Task: estimate the ML-r2SCAN meta-GGA result for cubic Pt$_4$ScTh (space group #216).
Answer: Young's modulus 185 GPa

Q: What does ML-r2SCAN meta-GGA give for Rb2La8In2AsP (space group I4/mmm)?
A: The magnetization M is 0.016 μB/atom.

Task: estimate the ML-r²SCAN+rVV10 shifted to the HSE06 gap result for tetragonal LiMnRbTe$_2$ (space group #119).
Answer: real part of the refractive index at 589 nm with the electric field perpendicular to c 2.48

Task: estimate the ML-r2SCAN meta-GGA result for hexagonal CoHfMn (space group #189).
Answer: Poisson's coefficient ν 0.276